Estimated by a model fitted to DFT

[ML-estimated r2SCAN+rVV10] Pm-3m BaMoO3(110) on I41md NbAs(001): work per unit area to separate the interface into two free surfaces = 2.71 J/m²
[ML-estimated r2SCAN+rVV10] P6/mmm HfB2(10-11) on Im-3m Na(110): work per unit area to separate the interface into two free surfaces = 1.39 J/m²